Approximate values: calculated results with some random noise added.

Checked the approximate HSE06 trap level E_t − E_v (2-/-) for a vacancy of Si next to a vacancy of Si in 4H-SiC (P63mc) (remark: v_Si–v_Si(-1) can rearrange into a lower defect; v_Si–v_Si(-2) can rearrange into a lower defect; the host may rearrange around v_Si–v_Si(-1)) and got 2.21 eV.
[approximate PBE0] The trap level E_t − E_v (+/2+) for Ca-site La next to a F vacancy defect in CaF2 (Fm-3m, no. 225) (remark: La_Ca–v_F(+2) is lower with its parts further apart) is about 7.34 eV.
Question: For P-site S next to a P vacancy defect in GaP (remark: the host may rearrange around S_P–v_P(0); S_P–v_P(-1) can rearrange into a lower defect; the host may rearrange around S_P–v_P(-1); S_P–v_P can rearrange into a lower defect), what is the trap level E_t − E_v (-/0) in approximate HSE06? Answer: 1.41 eV.
For a system consisting of Si-site Al next to Si-site B in sinoite (Si2N2O), the approximate PBE0 trap level E_t − E_v (0/+) is about 0.83 eV.
The table lists the approximate PBE0 trap level E_t − E_v (2-/-) for Zr-site Nb next to F at an interstitial site in baddeleyite (ZrO2) (remark: Nb_Zr–F_i can rearrange into a lower defect) as about 5.2 eV.
Approximate PBE0 trap level E_t − E_v (3-/2-) for Al on Si's site next to a vacancy of O in HfSiO4 (I41/amd): about 7.1 eV.
